Rough figures, taken from calculations and perturbed at random.

Q: What is the approximate DFT (r2SCAN) energy of segregation to the interface from within In₀.₅Ga₀.₅As for the Bi-on-As substitutional defect at the interface of In₀.₅Al₀.₅As on (001)-oriented In₀.₅Ga₀.₅As (sheet concentration of 1.44×10¹⁴ atoms/cm²)? A: 0.04 eV.
In approximate DFT (r2SCAN), the segregation energy from bulk Si associated with substitutional Zn on Ge or Si sites at the Ge/Si(111) interface (sheet concentration of 1.95×10¹⁴ atoms/cm²) is about -0.89 eV.
The approximate hybrid DFT (HSE06) number for the energy of segregation to the interface from within In₀.₅Ga₀.₅As of substitutional Fe on the Al, Ga or In site at the In₀.₅Al₀.₅As/In₀.₅Ga₀.₅As(001) heterointerface (sheet concentration of 1.44×10¹⁴ atoms/cm²) is 0.0 eV.
Note on O in an interfacial interstitial site of the Si₀.₅Ge₀.₅/Si(111) heterostructure (sheet concentration of 0.65×10¹⁴ atoms/cm²) (remark: the alloy is an ordered stand-in): energy of segregation to the interface from within Si₀.₅Ge₀.₅ with approximate DFT (r2SCAN) is 0.09 eV.
When Sb in place of Ge or Si at the interface of Si0.5Ge0.5 on Si(111) (1.95×10¹⁴ per cm²) (remark: the alloy is an ordered stand-in) is treated with approximate hybrid DFT (HSE06), the segregation energy from bulk Si is about 0.05 eV.
The segregation energy from bulk Ge obtained with approximate DFT (r2SCAN) for Al in place of Ge at the interface of GaAs on Ge(110) (1.46×10¹⁴ per cm²) is about -0.22 eV.
Modelling substitutional Sn on Ge or Si sites at the Si₀.₅Ge₀.₅/Ge(001) interface (sheet concentration of 0.78×10¹⁴ atoms/cm²) (remark: the alloy is an ordered stand-in) with approximate DFT (r2SCAN), one finds that the segregation energy from bulk Ge is -0.02 eV.
